Surrogate-model predictions (not simulated directly):

amorphous Mo₇₈Y₁₉Ir₃ alloy (at.%) / ML-DFT-r2SCAN (remark: a learned potential made the glass) / mass density (ρ) 8.7 g/cm3
BaSr2MgGe2O8 in P-3, Ba vacancy / ML-DD-RSH-CAM (remark: further charges may be stable) / acceptor ionization energy (−1/0) 2.3 eV
rhombohedral HfNb₂C₂Sb₂ in R-3m / ML-DFT-r2SCAN / estimated bandgap energy 0.0 eV
La4Pd12Ag in Im-3m / ML-DFT-r2SCAN / enthalpy of formation -0.8 eV atom⁻¹
MnFeNb4O12 in P1 / ML-r²SCAN+U and HSE06 / ε_inf 4.7
monolayer phosphorene supported on TaN(100) / ML-r²SCAN+rVV10 / work per unit area to rigidly separate the interface 3.0 J/m²
InₓAl₁₋ₓAs (x = 0.75)/Zn₀.₅Mg₀.₅Se₀.₆₂₅Te₀.₃₇₅ heterostructure (substrate: InP(110)) / ML-HSE06+SOC (remark: this method failed a lab check) / conduction-band edge of Zn₀.₅Mg₀.₅Se₀.₆₂₅Te₀.₃₇₅ above that of In₀.₇₅Al₀.₂₅As 0.7 eV
β-Al0.5Ga1.5O3/β-Al1.5In0.5O3 on β-Al0.75In0.25GaO3(001) / an ML model of a dielectric-dependent hybrid+SOC (remark: this method failed a lab check) / valence-band edge of β-Al₀.₅Ga₁.₅O₃ above that of β-Al₁.₅In₀.₅O₃ 0.3 eV